All values below are estimates from a machine-learned model of what the named method would give, not calculations or measurements. Some random noise has been added.

Within the estimated HSE06 approximation, the binding energy of the added interstitial for the complex formed when interstitial N joins a vacancy decorated with four S on adjacent substitutional sites in Ge (remark: all defects neutral) takes the value 1.9 eV.
Turning to a cluster of one S and two N substituted next to a vacancy in Si, the estimated HSE06 vacancy-dopant cluster binding energy (amount by which the neutral cluster lies below all its isolated neutral parts) amounts to 7.8 eV.
We report the estimated HSE06 total binding energy (neutral cluster relative to all its separate neutral parts, positive if bound) for the vacancy-dopant cluster BeP2V in Ge as 3.3 eV.
Evaluating the total binding energy (energy released on assembling the neutral cluster from isolated neutral defects) for the vacancy-dopant cluster ZnSiV in Ge with estimated HSE06 gives about 0.95 eV.
Estimated HSE06 pair binding energy for a complex of Cd on the Ge sublattice and P substituting for Ge at nearest-neighbour separation in Ge (Fd-3m) (remark: all defects neutral): 1.98 eV.
Within estimated HSE06, the incremental interstitial binding energy for the Hf interstitial added to a monovacancy with four B substituted in its first shell in germanium (remark: all defects neutral) comes to about 5.1 eV.
With the estimated HSE06 functional, the neutral binding energy (referenced to the two isolated neutral defects, positive if pairing is favoured) for SiGe containing Ru at a site normally held by Ge and Zn substituting for Ge as nearest neighbours works out to about 0.3 eV.
In this work, the interstitial trapping energy for interstitial vanadium attached to a monovacancy with three N substituted in its first shell in Si (Fd-3m) (remark: all defects neutral) at the estimated HSE06 level is about 1.4 eV.
The pairwise binding energy that estimated HSE06 assigns to a defect pair in SiGe, ordered as zinc blende (the real alloy is random) with Cr at a site normally held by Ge next to the B_Ge substitutional defect (remark: all defects neutral) is 0.5 eV.
Estimated HSE06 defect-pair binding energy (all species neutral, positive for attraction) for Nb at an interstitial site and the Ti_i defect in adjacent positions in the Ge lattice: 1.54 eV.
Modelling germanium containing the Bi-on-Ge substitution and an interstitial B atom as nearest neighbours with estimated HSE06, one finds that the neutral binding energy (referenced to the two isolated neutral defects, positive if pairing is favoured) is 0.5 eV.
If estimated HSE06 is used for a single Bi2In2V defect in Si, the resulting total binding energy (energy released on assembling the neutral cluster from isolated neutral defects) is 6.9 eV.
The estimated HSE06 prediction for the attachment energy (one extra neutral interstitial joining a neutral cluster, positive if bound) of silicon containing an interstitial Pt atom attached to a cluster of two N substituted next to a vacancy is 2.95 eV.
The estimated HSE06 prediction for the binding energy of the added interstitial of the defect in germanium made by adding an extra vanadium atom between lattice sites to a monovacancy with one Si substituted in its first shell (remark: all defects neutral) is 4.25 eV.
For the neutral-pair binding energy for an interstitial Co atom directly beside substitutional Pt on the Ge site in SiGe, ordered as zinc blende (the real alloy is random), the estimated HSE06 value is 1.4 eV.
Next is a pair of adjacent defects in germanium comprising Mo on a host lattice site and the S interstitial, where estimated HSE06 puts the pair dissociation energy (energy needed to split the neutral pair into isolated neutral defects) at 1.49 eV.
For a system consisting of Si containing one Zn atom in an interstitial position attached to the Ge3V complex (remark: all defects neutral), the estimated HSE06 stepwise interstitial binding energy is 5.0 eV.
Note on the Au interstitial immediately neighbouring Sb at a site normally held by Si in silicon: binding energy (cost of moving the two defects far apart, all species neutral) with estimated HSE06 is 0.5 eV.
